the In0.5Al0.125Ga0.375As0.125Sb0.875/In0.875Al0.125As0.125Sb0.875 heterojunction, pseudomorphic on In0.5Al0.125Ga0.375As0.125P0.875(001) was studied in ML-HSE06+SOC (remark: this method failed a lab check), where its electron barrier from the first layer into the second equals -0.20 eV.
the GaP/AlAs heterojunction, pseudomorphic on GaP(001) was studied in ML-HSE06+SOC (remark: this method failed a lab check), where its electron barrier from the first layer into the second equals -0.52 eV.
Within ML-HSE06+SOC, the InAlSb (18.75% In)/In0.75Al0.1875Ga0.0625As heterojunction, pseudomorphic on GaSb(001) (remark: this method failed a lab check) is found to have an electron barrier from the first layer into the second of -1.16 eV.
the In0.25Al0.0625Ga0.6875As0.5P0.5/AlAs heterojunction, pseudomorphic on GaAs(001) was studied in ML-HSE06+SOC (remark: this method failed a lab check), where its electron barrier from the first layer into the second equals 0.00 eV.
Within ML-HSE06+SOC, the MgSeTe (12.5% Te)/InAs heterojunction, pseudomorphic on ZnTe(001) (remark: this method failed a lab check) is found to have an electron barrier from the first layer into the second of -1.35 eV.
the MgZnO (31.25% Mg)/InAlN (6.25% In) heterojunction, pseudomorphic on ZnO(0001) was studied in ML-HSE06+SOC (remark: this method failed a lab check), where its electron barrier from the first layer into the second equals 0.90 eV.
the In0.5Al0.0625Ga0.4375As/InP heterojunction, pseudomorphic on GaAs(001) was studied in ML-HSE06+SOC (remark: this method failed a lab check), where its electron barrier from the first layer into the second equals 0.15 eV.
the SiGe (34.375% Ge)/Al0.4375Ga0.5625As0.625P0.375 heterojunction, pseudomorphic on GaAs(001) was studied in ML-HSE06+SOC (remark: this method failed a lab check), where its electron barrier from the first layer into the second equals 0.48 eV.
Within ML-HSE06+SOC, the Al0.1875Ga0.8125As0.75P0.25/GaAs heterojunction, pseudomorphic on AlAs(110) (remark: this method failed a lab check) is found to have an electron barrier from the first layer into the second of -0.20 eV.
Within ML-HSE06+SOC, ZnTe/In0.1875Ga0.8125As0.0625P0.125Sb0.8125 on Zn0.5625Cd0.4375Se(001) (remark: this method failed a lab check) is found to have an electron barrier from the first layer into the second of -0.70 eV.
the AlGaAs (37.5% Al)/Al0.1875Ga0.8125As0.5Sb0.5 heterojunction, pseudomorphic on Si0.25Ge0.75(001) was studied in ML-HSE06+SOC (remark: this method failed a lab check), where its electron barrier from the first layer into the second equals 0.01 eV.
Within ML-HSE06+SOC, In0.5625Ga0.4375P/MgS on GaAs(001) (remark: this method failed a lab check) is found to have an electron barrier from the first layer into the second of 0.52 eV.
Within ML-HSE06+SOC, Ga0.0625Al0.9375Sb/Cd0.9375Mg0.0625Se on InAs(001) (remark: this method failed a lab check) is found to have an electron barrier from the first layer into the second of -1.20 eV.
the GaAsSb (50% Sb)/In0.5Al0.5As0.75Sb0.25 heterojunction, pseudomorphic on InP(110) was studied in ML-HSE06+SOC (remark: this method failed a lab check), where its electron barrier from the first layer into the second equals 0.14 eV.
In0.375Ga0.625As0.8125P0.1875/In0.625Al0.375As on InP(001) was studied in ML-HSE06+SOC (remark: this method failed a lab check), where its electron barrier from the first layer into the second equals 0.24 eV.
In0.9375Al0.0625P/GaAs on Ge(001) was studied in ML-HSE06+SOC (remark: this method failed a lab check), where its electron barrier from the first layer into the second equals 0.03 eV.
the GaAsSb (43.75% Sb)/In0.3125Al0.375Ga0.3125As heterojunction, pseudomorphic on GaAs(110) was studied in ML-HSE06+SOC (remark: this method failed a lab check), where its electron barrier from the first layer into the second equals 0.02 eV.
the In0.375Al0.375Ga0.25As/HgCdS (6.25% Hg) heterojunction, pseudomorphic on Hg0.375Zn0.625Se(001) was studied in ML-HSE06+SOC (remark: this method failed a lab check), where its electron barrier from the first layer into the second equals -0.53 eV.
Within ML-HSE06+SOC, the GaAsSb (87.5% Sb)/Hg0.3125Zn0.3125Mg0.375Se heterojunction, pseudomorphic on InP(001) (remark: this method failed a lab check) is found to have an electron barrier from the first layer into the second of -0.60 eV.
the GaAsP (18.75% P)/AlGaAs (43.75% Al) heterojunction, pseudomorphic on GaAs(001) was studied in ML-HSE06+SOC (remark: this method failed a lab check), where its electron barrier from the first layer into the second equals 0.25 eV.
Within ML-HSE06+SOC, the In0.1875Al0.75Ga0.0625As0.9375P0.0625/Hg0.25Zn0.5Cd0.25S heterojunction, pseudomorphic on Ge(001) (remark: this method failed a lab check) is found to have an electron barrier from the first layer into the second of -0.81 eV.
Within ML-HSE06+SOC, In0.375Al0.0625Ga0.5625P/Si0.9375Sn0.0625 on GaAs(001) (remark: this method failed a lab check) is found to have an electron barrier from the first layer into the second of -0.69 eV.
the In0.25Al0.75As0.25P0.75/GaAs heterojunction, pseudomorphic on Si0.0625Ge0.9375(110) was studied in ML-HSE06+SOC (remark: this method failed a lab check), where its electron barrier from the first layer into the second equals -0.02 eV.
Within ML-HSE06+SOC, AlAs0.625Sb0.375/AlAs0.8125Sb0.1875 on InAs0.625P0.375(110) (remark: this method failed a lab check) is found to have an electron barrier from the first layer into the second of -0.15 eV.
Within ML-HSE06+SOC, the Cd0.4375Mg0.5625S0.875Te0.125/MgSSe (75% Se) heterojunction, pseudomorphic on InP(001) (remark: this method failed a lab check) is found to have an electron barrier from the first layer into the second of 0.61 eV.
Within ML-HSE06+SOC, the ZnCdTe (6.25% Zn)/InAlSb (50% In) heterojunction, pseudomorphic on GaSb(001) (remark: this method failed a lab check) is found to have an electron barrier from the first layer into the second of 0.32 eV.
Within ML-HSE06+SOC, the In0.25Ga0.75As0.125P0.875/GaP heterojunction, pseudomorphic on GaAs(110) (remark: this method failed a lab check) is found to have an electron barrier from the first layer into the second of -0.07 eV.
Within ML-HSE06+SOC, Al0.375Ga0.625N/In0.125Al0.5Ga0.375N on Mg0.375Zn0.625O(0001) (remark: this method failed a lab check) is found to have an electron barrier from the first layer into the second of -0.19 eV.
Within ML-HSE06+SOC, Hg0.3125Zn0.5Mg0.1875Se/In0.9375Al0.0625As on In0.5Al0.5As(001) (remark: this method failed a lab check) is found to have an electron barrier from the first layer into the second of -0.17 eV.
the HgCdS (43.75% Hg)/ZnCdS (81.25% Zn) heterojunction, pseudomorphic on AlP(001) was studied in ML-HSE06+SOC (remark: this method failed a lab check), where its electron barrier from the first layer into the second equals 1.33 eV.
Within ML-HSE06+SOC, the Ge/Al0.8125Ga0.1875As0.875P0.125 heterojunction, pseudomorphic on GaAs(001) (remark: this method failed a lab check) is found to have an electron barrier from the first layer into the second of 0.03 eV.
Within ML-HSE06+SOC, the InGaAs (43.75% In)/In0.3125Al0.6875As0.625Sb0.375 heterojunction, pseudomorphic on GaAs0.625Sb0.375(001) (remark: this method failed a lab check) is found to have an electron barrier from the first layer into the second of 0.87 eV.